formula, space group, theory, remark, maximum zone-center phonon frequency (no LO-TO splitting) [cm-1]
Gd4Si3S12, P1, ML-r2SCANh, without LO-TO splitting, 595
IFeBr4, "Pnna, no. 52", ML-r2SCAN+U+rVV10, without LO-TO splitting, 284